## PrCoGe2O7 (No. 14)
ML-r2SCAN+U results
spacing between the uppermost valence band and the next one of like spin: 0.001 eV

## Rb3AgRu2O8 (No. 164)
ML-r²SCAN results
spacing between the uppermost valence band and the next one of like spin: 0.000 eV

## Sr3Co2O5Cl2 (No. 44)
ML-r2SCAN+U results
spacing between the uppermost valence band and the next one of like spin: 0.050 eV

## Rb2Cr2InSnSe7 (No. 217)
ML-r2SCAN+rVV10 results
spacing between the uppermost valence band and the next one of like spin: 0.128 eV

## Ba3Cu3PtO8 (No. 166)
ML-r2SCAN+U results
spacing between the uppermost valence band and the next one of like spin: 0.034 eV

## CdMnH2Cl8 (C2/m)
ML-r2SCAN+U+rVV10 results
spacing between the uppermost valence band and the next one of like spin: 0.052 eV

## Na3YPu2S6 (No. 12)
ML-r²SCAN results
spacing between the uppermost valence band and the next one of like spin: 0.021 eV

## Ce3(GdO3)2Cl3 (No. 176)
ML-r2SCAN+U results
spacing between the uppermost valence band and the next one of like spin: 0.000 eV

## ErMoO4(OH)2 (No. 1)
ML-r²SCAN results
spacing between the uppermost valence band and the next one of like spin: 0.849 eV

## Rb2NaUSe4 (No. 10)
ML-r2SCAN+rVV10 results
spacing between the uppermost valence band and the next one of like spin: 0.119 eV

## K2MnZr2S6 (C2/m)
ML-r2SCAN+rVV10 results
spacing between the uppermost valence band and the next one of like spin: 0.008 eV

## BaUF6 (Fm-3m)
ML-r2SCAN+U results
spacing between the uppermost valence band and the next one of like spin: 0.013 eV

## CsOsOF4 (No. 12)
ML-r2SCAN+rVV10 results
spacing between the uppermost valence band and the next one of like spin: 0.038 eV

## Li4CrRe3O12 (No. 5)
ML-r2SCAN+U results
spacing between the uppermost valence band and the next one of like spin: 0.207 eV

## Sr2EuTaO6 (No. 225)
ML-r²SCAN results
spacing between the uppermost valence band and the next one of like spin: 0.001 eV

## MnAsF6 (No. 2)
ML-r²SCAN results
spacing between the uppermost valence band and the next one of like spin: 0.611 eV